Estimated by a model fitted to DFT

P-3m1 HfTe2(0001) on Pm-3m CoAl(110)
functional: surrogate r2SCAN+rVV10
W$_{sep}$: 0.9 J/m2

Fm-3m Cu(100) on Pbcn Rh2O3(100)
functional: surrogate r2SCAN+rVV10
remark: this method failed a lab check: work of separation
W$_{sep}$: 2.5 J/m2

hexagonal NdGa$_{2}$(10$\bar{1}$2) grown on hexagonal Zr(0001)
functional: surrogate r2SCAN+rVV10
W$_{sep}$: 2.8 J/m2

tetragonal Ni$_{2}$B(211) grown on bcc W(110)
functional: surrogate r2SCAN+rVV10
W$_{sep}$: 5.2 J/m2

tetragonal TaP(001) grown on AuCu3-type TmIn$_{3}$(100)
functional: surrogate r2SCAN+rVV10
W$_{sep}$: 4.1 J/m2

cubic TaC(100) grown on stannite Cu$_{2}$CdSnTe$_{4}$(103)
functional: surrogate r2SCAN+rVV10
remark: this method failed a lab check: work of separation
W$_{sep}$: 0.9 J/m2

trigonal Ti$_{6}$O(0001) grown on hexagonal Y$_{5}$Ge$_{3}$(0001)
functional: surrogate r2SCAN+rVV10
W$_{sep}$: 2.9 J/m2

tetragonal TeO$_{2}$(100) grown on monoclinic ScTaO$_{4}$(010)
functional: surrogate r2SCAN+rVV10
W$_{sep}$: 0.7 J/m2